About these data: all values are estimated by a machine-learned model of the named method and are neither calculated nor measured. Some random noise has been added.

Applied to HfO2 (001) (baddeleyite type) covered first with hydrogen at a coverage of 0.60 ML and then with Cd (0001) (remark: not checked against measurements), estimated r²SCAN gives the relaxed work of adhesion as about 0.16 J m-2.
Evaluating the relaxed separation energy per unit area for Ir (111) on fluorite-structured SrF2 (110) with manganese at 1/2 monolayer coverage where the two meet (remark: this method failed a lab check: a work of adhesion's change between two substrates) with estimated r2SCAN+rVV10 gives 1.2 J m-2.
For reference, the estimated r2SCAN+rVV10 relaxed work of separation for CuPd (110) deposited over oxygen at 3/4 monolayer coverage on zircon-structured YVO4 (100) (remark: this method failed a lab check: a work of adhesion's change between two substrates) is 0.6 J m-2.
Estimated r2SCAN+rVV10 | an interface holding 2.9 fluorine atoms per square nanometre between Mo (110) and bixbyite-structured Sc2O3 (110) (remark: this method failed a lab check: a work of adhesion's change between two substrates) | relaxed work of separation (impurity left on the energetically preferred surface) | about 1.8 J m-2
The interfacial work of separation (both surfaces relaxed, impurity retained by the one that binds it more strongly) that estimated r2SCAN+rVV10 assigns to the interface between Ru (0001) and CrB-structured TaB (111) containing chlorine at 0.50 monolayer coverage (remark: this method has passed no lab check, and failed one on pairs that react) is 0.6 J m-2.
This section concerns a film of Ni (001) on In2O3 (110) (bixbyite type) with fluorine at a dose of 2.8e14 cm^-2 at the interface (remark: not checked against measurements), whose relaxed work of separation (impurity left on the energetically preferred surface) in estimated r²SCAN is 1.6 J m-2.
With estimated r2SCAN+rVV10, the work of separation for Mo (110) on Hf-terminated orthorhombic perovskite-structured SrHfO3 (101) with 1.4e15 atoms/cm² of hydrogen between them (remark: this method failed a lab check: a work of adhesion's change between two substrates) is 0.79 J m-2.
Within the estimated r2SCAN+rVV10 approximation, the relaxed interfacial work of separation for rutile-structured RuO2 (100) covered first with 1.2e15 atoms/cm² of boron and then with Au (111) (remark: this method has passed no lab check, and failed one on pairs that react) takes the value 1.1 J m-2.
We report the estimated r2SCAN+rVV10 relaxed work of adhesion for Mo-terminated CuAl2-structured Mo2B (001) covered first with sulfur at a coverage of 0.92 ML and then with Ag (111) (remark: this method has passed no lab check, and failed one on pairs that react) as about 0.7 J m-2.
System: rhombohedral perovskite-structured LaAlO3 (10-14) covered first with sulfur at an areal density of 7.4 nm^-2 and then with W (110) (remark: not checked against measurements); functional: estimated r²SCAN; relaxed work of separation (cost per unit area of detaching the film, with the impurity on the more favourable face): 0.1 J m-2.
Method: estimated r2SCAN+rVV10; property: relaxed separation work (lower of the values for leaving the impurity on the film or on the substrate); structure: the Ag (001)/rock salt-structured TiN (001) interface with chlorine impurities at 1.2e15 cm⁻² (remark: this method has passed no lab check, and failed one on pairs that react); value: 1.6 J m-2.
